Properties predicted by machine learning for known or invented materials.

[ML-r2SCAN+rVV10] RbTlS2 (space group Immm, orthorhombic): valence-band hole effective mass = 1.11 m_e
[ML-r2SCAN] Ag2ZnIn2S5 (space group I-42d, tetragonal): valence-band hole effective mass = 0.91 m_e